Machine-learning estimates for known or invented materials:

Calculations on Ag2 Cl6 Tc1 (space group R3̄) with ML-r2SCAN+rVV10 yield a mean electron mass of 3.4 m_e.
With ML-r2SCAN+rVV10, we obtain for the neutral Sb vacancy in Ge1 S4 Sb2 (space group P3₂) (Sb-rich regime) a defect formation energy of 1.07 eV.
With ML-r2SCAN+rVV10, we obtain for R-3 MgPdF6(0001) on F-43m AlAs(111)A (remark: this method failed a lab check) a work of separation of 4.31 J/m².
Calculations on Mg1 Mo1 O6 Ra2 (space group Fm3̄m) with ML-HSE06 yield an electronic permittivity of 4.38.
Calculations on the Br2 Ho1 Tb2(100) surface (space group Fmm2) with ML-r²SCAN yield a work function of 3.16 eV.
With ML-r²SCAN, we obtain for the In2 O6 W1(112) surface (space group Pnnm) an ionization energy of 7.22 eV.
With ML-r²SCAN, we obtain for Sb in Pd at 600 K a free energy of segregation to grain boundaries of -0.36 eV.
With ML-r²SCAN, we obtain for Nd3WO6(BO3) (space group P4/nnc) an energy of formation of -3.24 eV/atom.
Calculations on C₄H₁₀CoTlN₂O₇ (space group P2/c) with ML-r2SCAN+U+rVV10 yield an estimated band gap of 3.54 eV.
With ML-r²SCAN, we obtain for H₂₉C₁₇NO₁₁ (space group P1) (at 300 kelvin) an isotopically pure lattice thermal conductivity of 1.30 W/(m K).
Calculations on K1 O4 Sr1 V1 (space group P2₁2₁2₁) with ML-r²SCAN yield a mean electron mass of 9.0 m_e.
With ML-r2SCAN with hybrid band edges, we obtain for the Ti₀.₉B₀.₁O₁.₁₉N₀.₅₁/1L-MoS₂ insulator-semiconductor interface (remark: a learned potential made the glass; this method failed a lab check) an electron barrier of 0.36 eV.
With ML-r2SCAN+rVV10, we obtain for At6 Bi9 Cs3 In3 Ir4 (space group R3) an energy of formation of -0.35 eV/atom.
With ML-r²SCAN, we obtain for Ag3 Cs3 Pd5 Pt5 (space group P1) an estimated band gap of 0.00 eV.
With an ML model of a dielectric-dependent hybrid + spin-orbit coupling, we obtain for the Ba₀.₅Sr₀.₅Sn₀.₂₅Ge₀.₇₅O₃/KNbO₃ interface, coherently strained to (001)-oriented NdScO₃ (remark: this method failed a lab check) a hole barrier from the first layer into the second of 0.09 eV.
Calculations on amorphous Ge42Te49S9 with ML-r2SCAN with HSE06's shift (remark: a learned potential made the glass; this method failed a lab check) yield an estimated Tauc gap of 0.44 eV.
With ML-r²SCAN, we obtain for Bi1 C2 Hf1 Nb2 O13 (space group Pc) (remark: without LO-TO splitting) a top optical phonon of 1428 cm-1.
With ML-r2SCAN+rVV10 with HSE06 band edges, we obtain for Na on Cd's site in Cd2SeS (space group P-4m2) (in the growth that favours it most) (remark: further charges may be stable) a formation energy with Fermi level in mid gap of 0.73 eV.
Calculations on trigonal CaZn₂As₂(0001) on a monoclinic ScAl₃N₄(010) [wurtzite (11-20)] substrate with ML-r2SCAN+rVV10 with HSE06 band edges yield a valence offset (film less substrate) of 2.26 eV.
Calculations on Si–Ge–Ta–O–N glass (31 at.% Si, 6.3 at.% Ge, 2 at.% Ta, 23.1 at.% O and 37.6 at.% N) with ML-r2SCAN+rVV10 (remark: a learned potential made the glass) yield a formation energy of -1.55 eV/atom.
Calculations on H2 Nb1 O12 Ta1 Te4 (space group P1̄) with ML-r2SCAN and r2SCAN+rVV10 yield a static permittivity of 22.3.
With ML-r²SCAN, we obtain for Ag1 As4 Ca2 Cu3 (space group P4̄m2) a shear modulus of 26.7 GPa.
Calculations on Bi1 La1 Ni1 O6 V1 (space group C2/c) with ML-r2SCAN+U yield a mean electron mass of 5.1 m_e.
Calculations on Cs5 Mo4 O16 Rb3 (space group P1̄) with ML-r²SCAN yield an estimated band gap of 4.53 eV.